zinc beryllium sulfide (Zn3BeS4) (No. 121), H_i, at the chemical potential limit most favorable to the defect by ML-r2SCAN with HSE06 band edges (remark: further charges may be stable) -> ΔE_f(q = -1) with the Fermi energy at the VBM 4.62 eV
Er3KHfS7 (P63), Fe on Hf's site, in the growth that favours it most by ML-r2SCAN with HSE06 band edges (remark: further charges may be stable) -> ΔE_f(q = -1) with the Fermi energy at the VBM 2.07 eV
aluminum copper tungsten oxide (Al4CuW3O16) (No. 15), Al_i, at the chemical potential limit most favorable to the defect by ML-r2SCAN with HSE06 band edges (remark: further charges may be stable) -> ΔE_f(q = -1) with the Fermi energy at the VBM 8.24 eV
strontium copper zinc oxide (Sr9Cu2Zn4O14) (No. 12), Fe_Sr, at the chemical potential limit most favorable to the defect by ML-r2SCAN with HSE06 band edges (remark: further charges may be stable) -> ΔE_f(q = -1) with the Fermi energy at the VBM 5.44 eV
Ca6InN5 (P63/mcm), In on Ca's site, in the growth that favours it most by ML-r2SCAN with HSE06 band edges (remark: further charges may be stable) -> ΔE_f(q = -1) with the Fermi energy at the VBM 2.91 eV
magnesium chromium oxide (Mg3CrO6) (No. 148), Cr_Mg, at the chemical potential limit most favorable to the defect by ML-r2SCAN with HSE06 band edges (remark: further charges may be stable) -> ΔE_f(q = -1) with the Fermi energy at the VBM 3.39 eV
Ga2SiS (No. 122), B_Si, at the chemical potential limit most favorable to the defect by ML-r2SCAN with HSE06 band edges (remark: further charges may be stable) -> ΔE_f(q = -1) with the Fermi energy at the VBM 1.67 eV
SrLa2ZnS5 (I4/mcm), Cr on Zn's site, in the growth that favours it most by ML-r2SCAN with HSE06 band edges (remark: further charges may be stable) -> ΔE_f(q = -1) with the Fermi energy at the VBM 2.37 eV
ordered Mg0.5Zn0.5GeAs2 (No. 82), V_As, at the chemical potential limit most favorable to the defect by ML-r2SCAN with HSE06 band edges (remark: further charges may be stable) -> ΔE_f(q = -1) with the Fermi energy at the VBM 2.54 eV
CdCu2GeTeSe3 (No. 8), Sb_Se, at the chemical potential limit most favorable to the defect by ML-r2SCAN+rVV10 with HSE06 band edges (remark: further charges may be stable) -> ΔE_f(q = -1) with the Fermi energy at the VBM 1.60 eV
SiSe2 (Ibam), F on Se's site, in the growth that favours it most by ML-r2SCAN+rVV10 with HSE06 band edges (remark: further charges may be stable) -> ΔE_f(q = -1) with the Fermi energy at the VBM 3.58 eV
yttrium tungsten oxide (Y6WO12) (No. 148), H_i, at the chemical potential limit most favorable to the defect by ML-r2SCAN with HSE06 band edges (remark: further charges may be stable) -> ΔE_f(q = -1) with the Fermi energy at the VBM 5.24 eV
Sb3O3N (No. 146), N_O, at the chemical potential limit most favorable to the defect by ML-r2SCAN with HSE06 band edges (remark: further charges may be stable) -> ΔE_f(q = -1) with the Fermi energy at the VBM 3.46 eV
ordered CdTe0.25S0.75 (No. 215), V_Te, at the chemical potential limit most favorable to the defect by ML-r2SCAN+rVV10 with HSE06 band edges (remark: further charges may be stable) -> ΔE_f(q = -1) with the Fermi energy at the VBM 3.12 eV
ordered ZnGe0.5Si0.5As2 (No. 82), V_Ge, at the chemical potential limit most favorable to the defect by ML-r2SCAN+rVV10 with HSE06 band edges (remark: further charges may be stable) -> ΔE_f(q = -1) with the Fermi energy at the VBM 3.31 eV
Ra2CaF6 (I4/mmm), Se on F's site, in the growth that favours it most by ML-r2SCAN with HSE06 band edges (remark: further charges may be stable) -> ΔE_f(q = -1) with the Fermi energy at the VBM 7.24 eV